{"compound": "junction between In₀.₉₃₇₅Ga₀.₀₆₂₅As₀.₉₃₇₅Sb₀.₀₆₂₅ and AlAs₀.₃₁₂₅P₀.₆₈₇₅ (substrate: InAs(001))", "method": "ML-HSE06+SOC", "remark": "this method failed a lab check", "conduction band step from In₀.₉₃₇₅Ga₀.₀₆₂₅As₀.₉₃₇₅Sb₀.₀₆₂₅ to AlAs₀.₃₁₂₅P₀.₆₈₇₅ [eV]": 0.56}
{"compound": "Si/Al0.625Ga0.375As on GaAs(110)", "method": "ML-HSE06+SOC", "remark": "this method failed a lab check", "conduction band step from Si to Al₀.₆₂₅Ga₀.₃₇₅As [eV]": 0.63}
{"compound": "GaAs0.8125P0.1875/Al0.125Ga0.875As0.875Sb0.125 on Si0.75Ge0.25(110)", "method": "ML-HSE06+SOC", "remark": "this method failed a lab check", "conduction band step from GaAs₀.₈₁₂₅P₀.₁₈₇₅ to Al₀.₁₂₅Ga₀.₈₇₅As₀.₈₇₅Sb₀.₁₂₅ [eV]": -0.11}
{"compound": "junction between Hg₀.₅₆₂₅Zn₀.₄₃₇₅Se and AlAs₀.₀₆₂₅Sb₀.₉₃₇₅ (substrate: GaSb(001))", "method": "ML-HSE06+SOC", "remark": "this method failed a lab check", "conduction band step from Hg₀.₅₆₂₅Zn₀.₄₃₇₅Se to AlAs₀.₀₆₂₅Sb₀.₉₃₇₅ [eV]": 1.53}
{"compound": "junction between In₀.₈₇₅Al₀.₁₂₅P and In₀.₅Al₀.₂₅Ga₀.₂₅P (substrate: GaAs(001))", "method": "ML-HSE06+SOC", "remark": "this method failed a lab check", "conduction band step from In₀.₈₇₅Al₀.₁₂₅P to In₀.₅Al₀.₂₅Ga₀.₂₅P [eV]": 0.28}
{"compound": "junction between Zn₀.₅₆₂₅Mg₀.₄₃₇₅S₀.₃₁₂₅Se₀.₆₈₇₅ and Hg₀.₃₇₅Mg₀.₆₂₅Se (substrate: InP(110))", "method": "ML-HSE06+SOC", "remark": "this method failed a lab check", "conduction band step from Zn₀.₅₆₂₅Mg₀.₄₃₇₅S₀.₃₁₂₅Se₀.₆₈₇₅ to Hg₀.₃₇₅Mg₀.₆₂₅Se [eV]": -0.61}
{"compound": "junction between In₀.₁₂₅Al₀.₅₆₂₅Ga₀.₃₁₂₅As and AlAs₀.₅₆₂₅Sb₀.₄₃₇₅ (substrate: InP(110))", "method": "ML-HSE06+SOC", "remark": "this method failed a lab check", "conduction band step from In₀.₁₂₅Al₀.₅₆₂₅Ga₀.₃₁₂₅As to AlAs₀.₅₆₂₅Sb₀.₄₃₇₅ [eV]": 0.32}
{"compound": "junction between Al₀.₀₆₂₅Ga₀.₉₃₇₅As₀.₅P₀.₃₇₅Sb₀.₁₂₅ and GaAs₀.₅₆₂₅P₀.₄₃₇₅ (substrate: In₀.₃₇₅Ga₀.₆₂₅As(001))", "method": "ML-HSE06+SOC", "remark": "this method failed a lab check", "conduction band step from Al₀.₀₆₂₅Ga₀.₉₃₇₅As₀.₅P₀.₃₇₅Sb₀.₁₂₅ to GaAs₀.₅₆₂₅P₀.₄₃₇₅ [eV]": 0.02}
{"compound": "junction between ZnSe and Al₀.₄₃₇₅Ga₀.₅₆₂₅As₀.₂₅Sb₀.₇₅ (substrate: AlAs₀.₂₅Sb₀.₇₅(001))", "method": "ML-HSE06+SOC", "remark": "this method failed a lab check", "conduction band step from ZnSe to Al₀.₄₃₇₅Ga₀.₅₆₂₅As₀.₂₅Sb₀.₇₅ [eV]": 0.58}
{"compound": "junction between In₀.₂₅Ga₀.₇₅As and In₀.₅Al₀.₅As₀.₈₇₅P₀.₁₂₅ (substrate: InAs(001))", "method": "ML-HSE06+SOC", "remark": "this method failed a lab check", "conduction band step from In₀.₂₅Ga₀.₇₅As to In₀.₅Al₀.₅As₀.₈₇₅P₀.₁₂₅ [eV]": 0.57}
{"compound": "AlAs0.75P0.25/GaAs0.75Sb0.25 on MgSe(001)", "method": "ML-HSE06+SOC", "remark": "this method failed a lab check", "conduction band step from AlAs₀.₇₅P₀.₂₅ to GaAs₀.₇₅Sb₀.₂₅ [eV]": -0.13}
{"compound": "junction between Al₀.₁₂₅Ga₀.₈₇₅As₀.₆₂₅Sb₀.₃₇₅ and In₀.₅₆₂₅Al₀.₄₃₇₅As (substrate: InP(110))", "method": "ML-HSE06+SOC", "remark": "this method failed a lab check", "conduction band step from Al₀.₁₂₅Ga₀.₈₇₅As₀.₆₂₅Sb₀.₃₇₅ to In₀.₅₆₂₅Al₀.₄₃₇₅As [eV]": 0.01}
{"compound": "junction between ZnS₀.₂₅Se₀.₇₅ and Al₀.₁₈₇₅Ga₀.₈₁₂₅As (substrate: Al₀.₅₆₂₅Ga₀.₄₃₇₅P(110))", "method": "ML-HSE06+SOC", "remark": "this method failed a lab check", "conduction band step from ZnS₀.₂₅Se₀.₇₅ to Al₀.₁₈₇₅Ga₀.₈₁₂₅As [eV]": -0.03}
{"compound": "junction between In₀.₃₁₂₅Ga₀.₆₈₇₅As₀.₅P₀.₅ and GaAs (substrate: AlP(001))", "method": "ML-HSE06+SOC", "remark": "this method failed a lab check", "conduction band step from In₀.₃₁₂₅Ga₀.₆₈₇₅As₀.₅P₀.₅ to GaAs [eV]": 0.08}
{"compound": "junction between In₀.₂₅Ga₀.₇₅Sb and In₀.₅Al₀.₅As₀.₃₇₅P₀.₆₂₅ (substrate: InP(001))", "method": "ML-HSE06+SOC", "remark": "this method failed a lab check", "conduction band step from In₀.₂₅Ga₀.₇₅Sb to In₀.₅Al₀.₅As₀.₃₇₅P₀.₆₂₅ [eV]": 0.03}
{"compound": "Hg0.3125Zn0.6875S/Si0.46875Ge0.40625Sn0.125 on Si0.25Ge0.75(001)", "method": "ML-HSE06+SOC", "remark": "this method failed a lab check", "conduction band step from Hg₀.₃₁₂₅Zn₀.₆₈₇₅S to Si₀.₄₆₈₇₅Ge₀.₄₀₆₂₅Sn₀.₁₂₅ [eV]": 0.35}
{"compound": "junction between AlAs₀.₉₃₇₅Sb₀.₀₆₂₅ and GaAs₀.₈₁₂₅P₀.₁₈₇₅ (substrate: Al₀.₅Ga₀.₅As(001))", "method": "ML-HSE06+SOC", "remark": "this method failed a lab check", "conduction band step from AlAs₀.₉₃₇₅Sb₀.₀₆₂₅ to GaAs₀.₈₁₂₅P₀.₁₈₇₅ [eV]": 0.02}
{"compound": "junction between In₀.₈₁₂₅Ga₀.₁₈₇₅As and In₀.₈₁₂₅Al₀.₁₈₇₅As (substrate: InP(001))", "method": "ML-HSE06+SOC", "remark": "this method failed a lab check", "conduction band step from In₀.₈₁₂₅Ga₀.₁₈₇₅As to In₀.₈₁₂₅Al₀.₁₈₇₅As [eV]": 0.23}
{"compound": "junction between Si₀.₀₃₁₂₅Ge₀.₉₆₈₇₅ and MgS₀.₈₁₂₅Se₀.₁₈₇₅ (substrate: GaAs(110))", "method": "ML-HSE06+SOC", "remark": "this method failed a lab check", "conduction band step from Si₀.₀₃₁₂₅Ge₀.₉₆₈₇₅ to MgS₀.₈₁₂₅Se₀.₁₈₇₅ [eV]": 0.46}
{"compound": "junction between In₀.₀₆₂₅Al₀.₉₃₇₅Sb and GaAs₀.₂₅Sb₀.₇₅ (substrate: InP(001))", "method": "ML-HSE06+SOC", "remark": "this method failed a lab check", "conduction band step from In₀.₀₆₂₅Al₀.₉₃₇₅Sb to GaAs₀.₂₅Sb₀.₇₅ [eV]": -0.18}
{"compound": "junction between Mg₀.₁₂₅Cd₀.₁₈₇₅Zn₀.₆₈₇₅O and In₀.₁₈₇₅Al₀.₃₇₅Ga₀.₄₃₇₅N (substrate: GaN(0001))", "method": "ML-HSE06+SOC", "remark": "this method failed a lab check", "conduction band step from Mg₀.₁₂₅Cd₀.₁₈₇₅Zn₀.₆₈₇₅O to In₀.₁₈₇₅Al₀.₃₇₅Ga₀.₄₃₇₅N [eV]": 0.53}
{"compound": "In0.375Ga0.625As/In0.5Al0.5As0.9375Sb0.0625 on InP(001)", "method": "ML-HSE06+SOC", "remark": "this method failed a lab check", "conduction band step from In₀.₃₇₅Ga₀.₆₂₅As to In₀.₅Al₀.₅As₀.₉₃₇₅Sb₀.₀₆₂₅ [eV]": 0.48}
{"compound": "InAs0.1875P0.8125/In0.75Ga0.25As on GaAs(001)", "method": "ML-HSE06+SOC", "remark": "this method failed a lab check", "conduction band step from InAs₀.₁₈₇₅P₀.₈₁₂₅ to In₀.₇₅Ga₀.₂₅As [eV]": -0.30}
{"compound": "junction between Si₀.₄₃₇₅Ge₀.₅₆₂₅ and Si₀.₀₉₃₇₅Ge₀.₈₄₃₇₅Sn₀.₀₆₂₅ (substrate: GaAs(110))", "method": "ML-HSE06+SOC", "remark": "this method failed a lab check", "conduction band step from Si₀.₄₃₇₅Ge₀.₅₆₂₅ to Si₀.₀₉₃₇₅Ge₀.₈₄₃₇₅Sn₀.₀₆₂₅ [eV]": 0.05}